Surrogate-model predictions

Formula & Symmetry & Case & Method & Migration barrier [eV] \\
\hline
monoclinic ZrO$_{2}$ & P2$_{1}$/c & Cu$_\text{i}$ migration, neutral & surrogate r²SCAN & 1.82 \\